Machine-learning estimates, not calculations

β-Ga2O3 [C2/m], Cl on O's site next to Sr on Ga's site
functional: ML-estimated HSE06
remark: shallow levels aren't counted
transition level below conduction band (+1/0): 3.58 eV